Estimates from a network trained on simulations for possibly hypothetical materials (not calculations).

ML-HSE06 hybrid DFT run on ScYS3 in I41/a finished: electronic contribution to the dielectric constant = 6.48
ML-HSE06 hybrid DFT run on AgFe2RuS6 in R3 finished: estimated band gap = 0.00 eV
ML-r²SCAN+U run on NaNiPdO4 in Imma finished: formation enthalpy = -1.07 eV/atom
ML-r2SCAN meta-GGA run on Al₂Ti₅O₁₃ in R3, rhombohedral, at T = 300 K finished: phonon thermal conductivity of the isotopically pure crystal = 5.0 W/(m K)
ML-r²SCAN+rVV10 with HSE06 band edges run on SiS₂(010)/Ca₄P₂O(001) finished: valence band offset ΔEv (positive if lower in Ca₄P₂O) = -2.91 eV
ML-r2SCAN meta-GGA run on Cs2Mg2Be3F12 in P213 finished: formation enthalpy = -3.59 eV/atom
ML-r²SCAN+rVV10 with HSE06 band edges run on I4/mcm TiSb2(110) on P63/mmc Al5C3N(0001) (remark: this method failed a lab check) finished: φBn = 1.20 eV
ML-r2SCAN meta-GGA run on Ho₂TeSeS in P2₁2₁2₁, orthorhombic finished: electronic contribution to the dielectric constant = 7.69